* Ba2Cu2S3 in C2/m, H(i): an ML model of the study of a defect (r2SCAN+rVV10, against HSE06's band edges) (remark: further charges may be stable) defect formation energy at mid-gap under the most favorable growth conditions 1.3 eV
* Sr7Sm3Mg3Zr3N13 in Pmmn: ML-DFT (r2SCAN) ΔH_f -1.3 eV per atom
* Mg2VCo5B2 in P4/mbm: ML-DFT (r2SCAN) elastic shear modulus 116 GPa
* interface between crystalline W3Al and a-HfO2, with 4.5 O/nm² at the interface: ML-DFT (r2SCAN) (remark: a learned potential made the glass) unrelaxed work of adhesion 3.2 J/m^2
* glassy In7As14Te69S10: ML-DFT (r2SCAN) (remark: a learned potential made the glass) static relative permittivity ε_r 30
* In4Se3 in Pnnm: ML-r2SCANh ΔH_f -0.6 eV per atom
* bilayer MgAl2Se6: ML-r2SCAN+rVV10 (remark: this method failed a lab check) work of separation W_sep 0.26 J/m^2
* Ba8Mn4Ru3N11 in R3m, (11-20) surface: ML-DFT (r2SCAN) γ_surf 0.7 J/m^2
* Fe2TeSe3 in Pm: ML-DFT (r2SCAN) ΔH_f -0.2 eV per atom
* Ag3Cu3Ta2Te8 in R3m: ML-DFT (r2SCAN) ΔH_f -0.3 eV per atom
* calcium in molybdenum at 600 K: ML-DFT (r2SCAN) Gibbs free energy of grain boundary segregation -1.5 eV
* Cu2RuO6 in Pbcn: ML-DFT (r2SCAN) bulk modulus B_0 156 GPa
* K8CaP4 in P42mc: ML-DFT (r2SCAN) ε_elec from r2SCAN 5.2
* Y2CS (10-11) surface in P63/mmc: ML-r2SCAN+rVV10 γ_surf 1.6 J/m^2
* CsBa7Er3I3Cl21 in P-1: ML-hybrid DFT (HSE06) high-frequency dielectric constant ε_∞ 3.1
* Ni3Ga in I4/mmm: ML-DFT (r2SCAN) intraband plasma frequency 4.2 eV